# ML estimates for known or invented materials (not first-principles results)

Calculations on cubic germanium nitride (Ge3N4) (I-43d) with ML-G0W0 with spin-orbit coupling yield an estimated bandgap energy of 3.69 eV.